Estimates for ideal, clean interfaces

At the ML-r2SCAN+rVV10 level, the P6₃/mmc Tc(0001)/C2/m TaAs₂(201̄) interface shows a work of separation of 3.3 J/m^2.

At the ML-r2SCAN+rVV10 level, Fm-3m CoSi2(110) on I4/mmm NbPd3(112) shows a work of separation of 4 J/m^2.

According to ML-r2SCAN+rVV10, C2/m Al2O3(100) on Pm-3m TlCl(110) has a work of separation of 0.6 J/m^2.

According to ML-r2SCAN+rVV10, the Fm3̄m LaBi(100)/I4/mcm Zr₂Ni(211) interface has a work of separation of 1.8 J/m^2.

At the ML-r2SCAN+rVV10 level, the Pm3̄m SrTl(111)/P4/nmm SrHCl(001) interface (remark: this method failed a lab check: work of separation) shows a work of separation of 0.3 J/m^2.

At the ML-r2SCAN+rVV10 level, the Fm3̄m Pb(111)/P6₃/mmc PtSn(101̄0) interface shows a work of separation of 1.4 J/m^2.

According to ML-r2SCAN+rVV10, Pmmn Cu3Al(021) on C2/c Cu6Sn5(110) has a work of separation of 2.5 J/m^2.

According to ML-r2SCAN+rVV10, the R3̄c TeO₃(0001)/P4₁2₁2 SiO₂(101) interface has a work of separation of 2.5 J/m^2.

According to ML-r2SCAN+rVV10, Fd-3m ZnGa2O4(100) on Pm-3m RbMnF3(100) has a work of separation of 1.5 J/m^2.

At the ML-r2SCAN+rVV10 level, the Pm3̄m LaPb₃(110)/Pm3̄m HoRh(110) interface shows a work of separation of 2.1 J/m^2.

At the ML-r2SCAN+rVV10 level, the Im3̄m W(111)/Pm3̄m ScAl₃(111) interface shows a work of separation of 3.7 J/m^2.

According to ML-r2SCAN+rVV10, the Im3̄m K(100)/P6₃/mcm Ti₅Si₃(0001) interface has a work of separation of 0.9 J/m^2.